Throughout this document, values are a machine-learned model's estimates of what the named functional would produce, not calculations or measurements. Some random noise has been added.

Estimated r2SCAN puts the relaxed separation energy per unit area for Al-ended 312 MAX-type Ti3AlC2(0001) coated with Ir(111), with Mn at 10.5 atoms per nm² at the boundary (remark: not checked against measurements) at 3.9 J/m².
With exchange and correlation described by estimated r2SCAN+rVV10, the relaxed work of separation (impurity left on the energetically preferred surface) for Pt(001)/MgO(110) (rock salt structure) with 4.7 H atoms per square nanometre between film and substrate (remark: this method failed a lab check: a work of adhesion's change between two substrates) is 2.0 J/m2.
[estimated HSE06] The defect-pair binding energy for Mn at a site normally held by Ga immediately neighbouring one Cr atom in an interstitial position in wurtzite GaN (remark: all defects neutral) is about 2.5 eV.
Estimated HSE06 association energy (energy released on pairing, with all species neutral) for Na occupying one Si site directly beside one Co atom in an interstitial position in SiC (F-43m): 2.7 eV.
Question: For an overlayer of Cu(111) on corundum-type Al2O3(11-20) with a sheet density of 2.8e14 S atoms per cm² at the buried interface (remark: this method failed a lab check: a work of adhesion's change between two substrates), what is the interfacial work of separation (both surfaces relaxed, impurity retained by the one that binds it more strongly) in estimated r2SCAN+rVV10? Answer: about 0.7 J/m².
Estimated r2SCAN+rVV10 | the NiAl(110)/Mo5Si3(101) (W5Si3 structure) stack with Mn at a dose of 1.4e15 cm^-2 between the layers (remark: this method has passed no lab check, and failed one on pairs that react) | work of separation after relaxation | about 4.16 J/m2
In estimated HSE06, the binding energy (drop in energy from two distant neutral defects to one neutral pair) associated with one Cl atom in an interstitial position directly beside an interstitial Al atom in rhombohedral LaAlO3 is 4.24 eV.
The total cluster binding energy that estimated HSE06 assigns to a monovacancy with three S and one Bi substituted in its first shell in Si (remark: all defects neutral) is 10.4 eV.
[estimated HSE06] The stepwise interstitial binding energy for the Cl interstitial added to a dopant-vacancy complex of composition TeV in Si (Fd-3m) (remark: all defects neutral) is 3.4 eV.
Within the estimated r2SCAN approximation, the relaxed adhesion energy (work per area to split the interface, minimized over which surface keeps the impurity) for a layer of Nb(110) on a substrate of fluorite-type BaF2(110) with C at 0.47 monolayer coverage sandwiched between them (remark: not checked against measurements) takes the value 0.48 J/m2.
The estimated r2SCAN result for the separation energy per unit area (after relaxation, impurity kept on the side that minimizes the energy) of the Ir(111)/O-ended PtCoO2(0001) (delafossite structure) interface after the addition of 1.3e15 N atoms per square centimetre (remark: not checked against measurements) is 0.0 J/m2.
Note that the estimated r2SCAN best-site segregation energy for a single Se atom replacing Si at the buried interface of IrSi (MnP type)-covered SiGe(001) (remark: an idealized interface) is -2.3 eV.
In the case of a single C atom replacing Si at the Si(110) face beneath a layer of W (bcc) (remark: an idealized interface), the dopant segregation energy from estimated r2SCAN is -0.8 eV.
[estimated HSE06] The binding energy for the first-neighbour pair formed by Te at a site normally held by S and an adsorbed Co atom in monolayer WS2 (remark: all defects neutral) is 0.3 eV.
The short answer is that the estimated HSE06 defect-pair binding energy for an extra Ag atom between lattice sites with the Pt interstitial as its nearest neighbour in quartz-type GeO2 (remark: all defects neutral) is 1.53 eV.
